Predictions of a model fitted to DFT (not calculations)

Within ML-r2SCAN, AsIr2SbTi2 (Pm, no. 6) is found to have an estimated smallest same-k valence-to-conduction gap with SOC of 1.10 eV.

Within ML-r2SCAN, AsKN2 (C2/c, no. 15) is found to have an estimated smallest same-k valence-to-conduction gap with SOC of 3.08 eV.

BiBr6CdRb (P312, no. 149) was studied in ML-r2SCAN+rVV10, where its estimated smallest same-k valence-to-conduction gap with SOC equals 2.79 eV.

Within ML-r2SCAN, Sr3TeO6 (R-3) is found to have an estimated smallest same-k valence-to-conduction gap with SOC of 3.93 eV.

MgBeCdSe3 (Fdd2) was studied in ML-HSE06, where its estimated smallest same-k valence-to-conduction gap with SOC equals 2.89 eV.

Ba3Lu2WO9 (P-3m1) was studied in ML-HSE06, where its estimated smallest same-k valence-to-conduction gap with SOC equals 3.77 eV.

Cd2Cs2Po2S (C2/m, no. 12) was studied in ML-r2SCAN+rVV10, where its estimated smallest same-k valence-to-conduction gap with SOC equals 0.97 eV.

Sr2TeSe (P4/mmm) was studied in ML-r2SCAN+rVV10, where its estimated smallest same-k valence-to-conduction gap with SOC equals 2.10 eV.

Within ML-HSE06, As3Fe4LaO13Po2 (P1, no. 1) is found to have an estimated smallest same-k valence-to-conduction gap with SOC of 2.12 eV.

C13H8Cl4N2 (P-1, no. 2) was studied in ML-r2SCAN+rVV10, where its estimated smallest same-k valence-to-conduction gap with SOC equals 3.14 eV.

Within ML-r2SCAN+rVV10, C14H15NO4 (P-1, no. 2) is found to have an estimated smallest same-k valence-to-conduction gap with SOC of 2.73 eV.

Within ML-r2SCAN+rVV10, Tl2TcBr5Cl (I4mm) is found to have an estimated smallest same-k valence-to-conduction gap with SOC of 1.55 eV.